Learned estimates of DFT results for possibly hypothetical materials (not simulated directly):

Calculations on 1L-HfS2 on a Mo (111) electrode with ML-r2SCAN+rVV10 yield a work per unit area to rigidly separate the interface of 2.2 J m⁻².
With ML-r2SCAN+rVV10, we obtain for monolayer PtSe2 on Td-WTe2 a work per unit area to rigidly separate the interface of 0.3 J m⁻².
With ML-r2SCAN+rVV10, we obtain for 1L-phosphorene on a Co (0001) electrode a work per unit area to rigidly separate the interface of 3.3 J m⁻².
With ML-r2SCAN+rVV10, we obtain for 1L-WSe2 on a TiC (100) electrode a work per unit area to rigidly separate the interface of 0.4 J m⁻².
Calculations on 1L-WSi2N4 on an AuAl2 (111) electrode with ML-r2SCAN+rVV10 yield a work per unit area to rigidly separate the interface of 0.3 J m⁻².
With ML-r2SCAN+rVV10, we obtain for 1L-MoTe2 on a ZrTe2 electrode a work per unit area to rigidly separate the interface of 0.3 J m⁻².
Calculations on 1L-GaS on an Al (100) electrode with ML-r2SCAN+rVV10 yield a work per unit area to rigidly separate the interface of 0.3 J m⁻².
With ML-r2SCAN+rVV10, we obtain for 1L-Bi2Te3 on a RhTe2 electrode a work per unit area to rigidly separate the interface of 0.3 J m⁻².
With ML-r2SCAN+rVV10, we obtain for 1L-PtS2 on a Mg (10-10) electrode a work per unit area to rigidly separate the interface of 1.7 J m⁻².
With ML-r2SCAN+rVV10, we obtain for 1L-BiOBr on a Re (0001) electrode a work per unit area to rigidly separate the interface of 0.6 J m⁻².
Calculations on monolayer GaSe on RuO2(110) with ML-r2SCAN+rVV10 yield a work per unit area to rigidly separate the interface of 0.4 J m⁻².
Calculations on 1L-ZrS2 on a RhTe2 electrode with ML-r2SCAN+rVV10 yield a work per unit area to rigidly separate the interface of 0.3 J m⁻².
With ML-r2SCAN+rVV10, we obtain for 1L-HfSe2 on a Cr (110) electrode a work per unit area to rigidly separate the interface of 1.9 J m⁻².
With ML-r2SCAN+rVV10, we obtain for 1L-MoSe2 on a Ti2CCl2 electrode a work per unit area to rigidly separate the interface of 0.3 J m⁻².
With ML-r2SCAN+rVV10, we obtain for monolayer MoTe2 on Ag(111) a work per unit area to rigidly separate the interface of 0.8 J m⁻².
With ML-r2SCAN+rVV10, we obtain for 1L-WSe2 on a CoSi2 (110) electrode a work per unit area to rigidly separate the interface of 0.5 J m⁻².